Calculated results with some random noise added

| crystal | symmetry | case | theory | remark | result |
|---|---|---|---|---|---|
| rutile SnO2 | - | nearest-neighbour pair of a single Zn atom replacing Sn and the Zn_Sn substitutional defect | approximate HSE06 | the host may rearrange around Zn_Sn–Zn_Sn(-1); the host may rearrange around Zn_Sn–Zn_Sn(-2) | ε(-1/-2) referenced to the valence band edge 1.93 eV |
| diamond-cubic Ge | Fd-3m | substitutional As on the Ge site and the Ge vacancy on neighbouring sites | approximate HSE06 | - | binding energy (positive if they attract) (As_Ge(+1) + v_Ge(-1) → As_Ge–v_Ge(0)) 1.07 eV |
| 4H-SiC | P63mc | nearest-neighbor pair of a missing silicon atom and arsenic at a silicon site | approximate HSE06 | As_Si–v_Si can rearrange into a lower defect | ε(-1/-2) − E_V 2.56 eV |
| monoclinic HfO2 | P21/c | S_O substitutional defect and one O atom in an interstitial position side by side | approximate HSE06 | S_O–O_i(+2) has rearranged away from the named sites | binding energy for S_O(+2) + O_i(0) → S_O–O_i(+2) 3.04 eV |
| zinc-blende InP | F-43m | Ga substituting for P | approximate HSE06 | - | depth of the -1/-2 level below the CBM 0.2 eV |
| bixbyite Y2O3 | - | Al_Y-F_O pair | approximate HSE06 | - | binding energy of the complex formed via Al_Y(+1) + F_O(+1) → Al_Y–F_O(+2) 0.35 eV |
| β-Si3N4 | - | C_Si substitutional defect and the O interstitial on neighbouring sites | approximate HSE06 | C_Si–O_i(0) can rearrange into a lower defect; C_Si–O_i can rearrange into a lower defect | neutral-state association energy 1.43 eV |
| corundum (Al2O3) | - | carbon in place of one oxygen atom beside substitutional carbon on the aluminum sublattice | approximate HSE06 | C_Al–C_O(+5) may not be converged; the host may rearrange around C_Al–C_O(+4); the host may rearrange around C_Al–C_O(+5); a level of C_Al–C_O may be missing | +5/+4 level, VBM-referenced 1.6 eV |
| zircon (ZrSiO4) | - | La on Zr's site next to La on Zr's site | approximate HSE06 | - | energy lowering upon pairing, La_Zr(0) + La_Zr(0) → La_Zr–La_Zr(0) -0.14 eV |
| rock-salt MgO | - | single Al atom replacing Mg and N on the O sublattice on neighbouring sites | approximate HSE06 | Al_Mg–N_O(+4) may not be converged; N_O(+4) may not be converged | binding energy (positive if they attract) (Fermi level at the valence band's top) -1.09 eV |
| baddeleyite (ZrO2) | - | Sc_Zr-Si_Zr complex | approximate HSE06 | - | transition level for 0/-1 relative to the VBM 1.25 eV |
| diamond | - | P_C substitutional defect and the H_i defect side by side | approximate HSE06 | - | ε(+1/0) above the valence band maximum 1.62 eV |
| YF3 | Pnma | interstitially diffusing Ta in the +5 charge state, orthorhombic | approximate r2SCAN | The lowest form's or the saddle's largest moves, in the smaller cell and then in HSE06, add up to over 0.8 Å, so HSE06's value is less sure | migration enthalpy (along [0 1 0]) 1.67 eV |
| Cu2O | Pn-3m | Ni migration by the interstitial mechanism, cuprite, charge +1, unpaired electrons: 1 | approximate r2SCAN | - | migration barrier (in all three dimensions) 0.65 eV |
| silicon | - | Sn_Si-Na_i pair | approximate HSE06 | - | equilibrium binding energy at the conduction band's bottom -0.01 eV |
| α-quartz SiO2 | - | Al_Si substitutional defect directly beside N at a site normally held by O | approximate HSE06 | - | ε(+1/0) − E_V 2.32 eV |
| A-type La2O3 | - | Y on La's site next to interstitial H | approximate HSE06 | - | binding energy, neutral complex from neutral partners 0.05 eV |
| crystalline InGaZnO4, with Ga and Zn ordered in rows | - | Zn_Ga-V_Ga complex | approximate HSE06 | the host may rearrange around Zn_Ga–v_Ga(0); the host may rearrange around Zn_Ga–v_Ga(-1) | transition level above valence band (0/-1) 1.8 eV |
| zinc-blende GaAs | - | substitutional gallium on the arsenic sublattice paired with tin at a gallium site | approximate HSE06 | Ga_As–Sn_Ga(+1) can rearrange into a lower defect; Ga_As–Sn_Ga(0) can rearrange into a lower defect | position of the +1/0 level above the VBM 0.24 eV |
| h-BN | P63/mmc | one Be atom in place of a host B atom with the Al-on-B substitution as its nearest neighbour | approximate HSE06 | - | binding energy in the neutral charge state 0.61 eV |
| zinc-blende GaP | F-43m | complex of O at a P site and Te replacing a P atom | approximate HSE06 | the host may rearrange around O_P–Te_P(0) | defect-pair binding energy for O_P(-1) + Te_P(+1) → O_P–Te_P(0) 0.81 eV |
| monoclinic Ga2O3 | - | Ca replacing a Ga atom paired with a Sn_Ga substitution | approximate HSE06 | - | location of ε(+1/0) above the valence band edge -0.05 eV |
| In2O3 | - | F_O + V_O complex with charge +3, bixbyite | approximate HSE06 | The guest and the vacancy have formal charges of one sign, so they may repel, and be kept together only by the definition | activation energy for migration (in all three dimensions) 1.31 eV |
| HfZrO4 | Pc | single H interstitial immediately neighbouring Si at a site normally held by Hf, an ordered alloy | approximate HSE06 | - | binding energy (positive if they attract) (Si_Hf(0) + H_i(+1) → Si_Hf–H_i(+1)) 1.09 eV |
| alpha-quartz GeO2 | P3121 | vacancy on the O sublattice as a nearest neighbour of a vacancy left by a missing O atom | approximate HSE06 | v_O–v_O(+2) may not be converged | E_C − ε(+2/0) 2.68 eV |
| wurtzite BeO | P63mc | V_O-V_O complex | approximate HSE06 | v_O–v_O(+4) may not be converged | thermodynamic charge transition level (+4/+2) from the valence band 3.2 eV |
| wurtzite GaN | - | substitutional C on the Ga site and B occupying one Ga site on neighbouring sites | approximate HSE06 | - | transition level above valence band (+2/+1) 0.8 eV |
| orthorhombic Si2N2O | - | Al_Si-H_i complex | approximate HSE06 | - | neutral binding energy 4.64 eV |
| bulk 2H-WSe2 | - | N-on-Se substitution as a nearest neighbour of Nb on the W sublattice | approximate HSE06 | - | binding energy associated with N_Se(0) + Nb_W(-1) → N_Se–Nb_W(-1) -0.06 eV |
| bixbyite Sc2O3 | - | vanadium diffusing interstitially, charge state +2, unpaired electrons: 3 | approximate HSE06 hybrid DFT | - | 3D migration barrier 2.56 eV |
| 2H-AlN | - | N interstitial beside O in place of one N atom | approximate HSE06 | the host may rearrange around O_N–N_i(+1) | +1/0 thermodynamic level below the CBM 4.38 eV |
| rhombohedral YOF | - | interstitial B atoms [+3] | approximate HSE06 | In r2SCAN a form with the displaced host atom further from the guest, or the host further rearranged, lies up to 0.2 eV below the lowest compact form; In r2SCAN the search met a form with two or more host atoms on other elements' sites, 1.2 eV under the path's top | migration energy (within the (0 0 1) plane) 1.55 eV |